Estimates for ideal, clean interfaces

- P2_13 ZrOS (110)/Pnma CaSnO3 (001) interface: ML-predicted r²SCAN+rVV10 work of separation 1.74 J/m²
- P6_3/mmc Ho (10-10)/Ibam V6Si5 (011) interface: ML-predicted r²SCAN+rVV10 work of separation 3.33 J/m²
- P-6m2 ZrTe (10-10)/R-3m CuRhO2 (01-12) interface: ML-predicted r²SCAN+rVV10 (remark: this method failed a lab check: work of separation) work of separation 0.82 J/m²
- P6_3/mmc Zr (10-11)/F-43m CdSe (110) interface: ML-predicted r²SCAN+rVV10 (remark: this method failed a lab check: work of separation) work of separation 2.26 J/m²